1. CsGeTe2 [P21/c], Te on Ge's site: ML-DFT-HSE06 (remark: further charges may be stable) (0/+1) charge transition level above the VBM 0.34 eV
2. InMgMoO4 [Imma, #74], point defect Nb_Mo: ML-r2SCAN with HSE06 band edges (remark: further charges may be stable) (0/+1) charge transition level above the VBM 2.01 eV
3. AgNb3O8 [Cmcm, #63], point defect Mg_Ag: ML-DFT-HSE06 (remark: further charges may be stable) (0/+1) charge transition level above the VBM 2.88 eV
4. MgSe2Zn [R3m, #160], point defect Al_Zn: ML-r2SCAN+rVV10 with HSE06 band edges (remark: further charges may be stable) (0/+1) charge transition level above the VBM 2.74 eV
5. BeHg2O3 [Cmc2_1, #36], point defect Hg_i: ML-DD-RSH-CAM (remark: further charges may be stable) (0/+1) charge transition level above the VBM 1.54 eV
6. YVO4 [I41/a], Mo on V's site: ML-r2SCAN with HSE06 band edges (remark: further charges may be stable) (0/+1) charge transition level above the VBM 3.49 eV
7. As4Ca3 [Fdd2, #43], point defect Pt_As: ML-DD-RSH-CAM (remark: further charges may be stable) (0/+1) charge transition level above the VBM 0.37 eV
8. Mg2ZnO3 [P-3m1], Br on O's site: ML-r2SCAN with HSE06 band edges (remark: further charges may be stable) (0/+1) charge transition level above the VBM 4.95 eV
9. Ag2InLuO4 [P-3m1], F on O's site: ML-r2SCAN with HSE06 band edges (remark: further charges may be stable) (0/+1) charge transition level above the VBM 2.02 eV
10. Cs3O8P2Y [P2_1, #4], point defect Zr_Y: ML-DFT-HSE06 (remark: further charges may be stable) (0/+1) charge transition level above the VBM 5.26 eV
11. silica [I-42d, #122], point defect B_Si: ML-DFT-HSE06 (remark: further charges may be stable) (0/+1) charge transition level above the VBM 0.13 eV
12. zirconium dioxide [Pbca, #61], point defect Cr_Zr: ML-r2SCAN with HSE06 band edges (remark: further charges may be stable) (0/+1) charge transition level above the VBM 1.36 eV